To the reader: each result here is what a machine-learned model estimates the named functional would give, not a calculation or measurement. Some random noise has been added.

For reference, the ML-estimated HSE06 defect-defect binding energy for one Fe atom in an interstitial position with F at a site normally held by O as its nearest neighbour in Si2N2O (Cmc21) (remark: all defects neutral) is 1.3 eV.
[ML-estimated HSE06] The pair binding energy (energy of the isolated neutral defects minus that of the neutral pair) for the nearest-neighbour configuration of the Cl_i defect and one Cl atom in an interstitial position in MoS2 (P63/mmc) is 0.7 eV.
System: a defect pair in polar orthorhombic HfO2 with Cr occupying one Hf site next to an extra S atom between lattice sites; functional: ML-estimated HSE06; pair binding strength (energy by which the neutral pair lies below its separate neutral constituents): about 2.15 eV.
Within the ML-estimated HSE06 approximation, the pair binding strength (energy by which the neutral pair lies below its separate neutral constituents) for HfSiO4 (I41/amd) containing Zr on the Hf sublattice and interstitial H as nearest neighbours takes the value 1.4 eV.
For the nearest-neighbour pair of Ti at a site normally held by Ga and one C atom in place of a host N atom in GaN, the ML-estimated HSE06 pair dissociation energy (energy needed to split the neutral pair into isolated neutral defects) is 2.6 eV.
For the defect-pair binding energy of interstitial C paired with H substituting for S at nearest-neighbour distance in WS2 (P63/mmc) (remark: all defects neutral), ML-estimated HSE06 yields 3.4 eV.
The ML-estimated HSE06 neutral complex binding energy for Be occupying one Ga site immediately neighbouring Ta occupying one Ga site in zinc-blende GaSb is about 1.0 eV.
For the 1NN complex of the Re-on-In substitution with Mo occupying one In site in InGaAs2 (P-4m2), the pair binding strength (energy by which the neutral pair lies below its separate neutral constituents) at the ML-estimated HSE06 level of theory is -0.3 eV.
The short answer is that the ML-estimated HSE06 association energy (energy released on pairing, with all species neutral) for the nearest-neighbour configuration of a single Na atom replacing Sn and one B atom in place of a host Sn atom in rutile SnO2 is 2.1 eV.
The ML-estimated HSE06 number for the pairwise binding energy of a pair of adjacent defects in zircon, ZrSiO4 comprising the Ba-on-Si substitution and one Bi atom in place of a host O atom (remark: all defects neutral) is 5.21 eV.
[ML-estimated HSE06] The defect-pair binding energy for an extra Al atom on the monolayer next to a single W atom replacing Mo in monolayer MoS2 (remark: all defects neutral) is 1.9 eV.
Question: For Y on the Al sublattice and the Cl-on-O substitution on neighbouring sites in LaAlO3, what is the association energy (energy released on pairing, with all species neutral) in ML-estimated HSE06? Answer: 0.4 eV.
The neutral binding energy (referenced to the two isolated neutral defects, positive if pairing is favoured) for the Ni-on-Si substitution and interstitial N in adjacent positions in the Si2N2O lattice, according to ML-estimated HSE06, is 2.6 eV.
ML-estimated HSE06 pair binding energy (energy of the isolated neutral defects minus that of the neutral pair) for Mn occupying one B site adjacent to the As-on-N substitution in cubic BN: 0.79 eV.
ML-estimated HSE06 puts the pair binding strength (energy by which the neutral pair lies below its separate neutral constituents) for P substituting for W as a nearest neighbour of a vacancy on the S sublattice in WS2 (P63/mmc) at 1.6 eV.
Applied to the first-neighbour pair formed by the V_Zn defect and the Fe-on-Zn substitution in ZnSe, ML-estimated HSE06 gives the defect binding energy (pair and separate parts all uncharged, positive means bound) as about 2.50 eV.
